monoclinic BaMgSeO₅ (C2/c, monoclinic) by ML-hybrid DFT (HSE06) → birefringence 0.05
TlDyTe2 (R-3m) by ML-hybrid DFT (HSE06) → birefringence 0.09
monoclinic BMoN₃ (C2/c, monoclinic) by ML-r²SCAN+U and HSE06 → birefringence 0.45
cubic La₂Pt₂O₇ (Fd3̄m, cubic) by ML-hybrid DFT (HSE06) → birefringence 0.00